Calculated results with some random noise added

formula, symmetry, system, method, remark, result
polar orthorhombic HfO2, -, H interstitial with substitutional Ta on the Hf site as its nearest neighbour, approximate HSE06, some electrons of Ta_Hf–H_i(-6) may be the host's own; Ta_Hf–H_i(-6) may not be converged; some electrons of Ta_Hf(-5) may be the host's own; Ta_Hf(-5) may not be converged, association energy for Ta_Hf(-5) + H_i(-1) → Ta_Hf–H_i(-6) -0.19 eV
wurtzite GaN, P63mc, C on Ga's site next to a vacancy of N, approximate HSE06, C_Ga–v_N can rearrange into a lower defect, +4/+2 thermodynamic level (from VBM) 0.93 eV
SiC, -, "substitutional Ge on the Si sublattice diffusing with a Si vacancy carrying total charge -2, 4H, unpaired electrons: 2", approximate r2SCAN, -, hopping barrier for long-range diffusion (within the (0 0 1) plane) 3.44 eV